Fm-3m PtIn2(110) on F-43m InP(110) was studied in ML-r2SCAN+rVV10 (remark: this method failed a lab check), where its work of separation W_sep equals 1.39 J m⁻².

The (10-11) surface of C7W8Zr3 (P-3m1, no. 164) was studied in ML-r²SCAN, where its workfunction equals 3.88 eV.

a-Te40Se60 was studied in ML-r2SCAN+rVV10 (remark: a learned potential made the glass), where its density equals 4.99 g/cc.

La on K's site in RbKS (Pnma) was studied in ML-HSE06 (remark: further charges may be stable), where its transition level ε(0/+) measured from the VBM equals 3.35 eV.